Machine-learning estimates (not simulated directly):

According to ML-r2SCAN meta-GGA, Co3Mn on amorphous ZrO2 (remark: a learned potential made the glass) has an unrelaxed Wad of 2.1 J m-2.

According to ML-r2SCAN meta-GGA, Al3Mo on amorphous SiO2 (remark: a learned potential made the glass) has an unrelaxed Wad of 0.6 J m-2.

According to ML-r2SCAN meta-GGA, a crystalline Ta3V/amorphous ZrO2 stack (remark: a learned potential made the glass) has an unrelaxed Wad of 3.8 J m-2.

According to ML-r2SCAN meta-GGA, a BeNb/amorphous Al2O3 stack (remark: a learned potential made the glass) has an unrelaxed Wad of 2.7 J m-2.